Neural-network predictions:

Calculations on P42/mnm MgF2(110) on C2/m AlNbO4(001) with ML-r2SCAN+rVV10 with HSE06 band edges yield a valence band lineup (MgF2 measured from AlNbO4) of -2.6 eV.
Calculations on cubic ScPdSb(110) on tetragonal BaWO4(001) with ML-r2SCAN+rVV10 with HSE06 band edges yield a valence band lineup (ScPdSb measured from BaWO4) of 5.1 eV.
With ML-r2SCAN+rVV10 with HSE06 band edges, we obtain for HfO2(110) [Pca2_1] on tetragonal PdS(001) a valence band lineup (HfO2 measured from PdS) of -2.0 eV.
Calculations on hexagonal CaAgP(10-10) on tetragonal Sr2ZnN2(001) with ML-r2SCAN+rVV10 with HSE06 band edges yield a valence band lineup (CaAgP measured from Sr2ZnN2) of 1.1 eV.
With ML-r2SCAN+rVV10 with HSE06 band edges, we obtain for I-42d CuAlSe2(110) on Pm-3m K3AuO(110) a valence band lineup (CuAlSe2 measured from K3AuO) of -1.4 eV.
With ML-r2SCAN+rVV10 with HSE06 band edges, we obtain for cubic SrTe(100) on tetragonal ZrO2(101), fit 2 a valence band lineup (SrTe measured from ZrO2) of 3.4 eV.
With ML-r2SCAN+rVV10 with HSE06 band edges, we obtain for trigonal MgCl2(0001) on orthorhombic Bi2Al4O9(010) a valence band lineup (MgCl2 measured from Bi2Al4O9) of -2.5 eV.
Calculations on cubic SrS(100) on rhombohedral TeO3(01-12) with ML-r2SCAN+rVV10 with HSE06 band edges yield a valence band lineup (SrS measured from TeO3) of 2.3 eV.
Calculations on orthorhombic Ca2Si(100) on tetragonal CaWO4(112) with ML-r2SCAN+rVV10 with HSE06 band edges yield a valence band lineup (Ca2Si measured from CaWO4) of 5.1 eV.
With ML-r2SCAN+rVV10 with HSE06 band edges, we obtain for tetragonal PrSF(001) on hexagonal MoSe2(0001) (remark: 4f levels left out) a valence band lineup (PrSF measured from MoSe2) of -1.6 eV.
With ML-r2SCAN+rVV10 with HSE06 band edges, we obtain for tetragonal CaWO4(001) on trigonal SiO2(10-10) a valence band lineup (CaWO4 measured from SiO2) of 0.4 eV.
Calculations on rhombohedral InSe(0001) on cubic SnF3(100) with ML-r2SCAN+rVV10 with HSE06 band edges yield a valence band lineup (InSe measured from SnF3) of 2.3 eV.